Estimated by a model fitted to DFT

Compound, Theory, Remark, Interface separation energy [J/m²]
Ta (110) on top of Rb2S (111), ML-predicted r2SCAN+rVV10, this method failed a lab check: work of separation, 0.3
SrTl (110) on top of Ba2NF (01-12), ML-predicted r2SCAN+rVV10, this method failed a lab check: work of separation, 0.37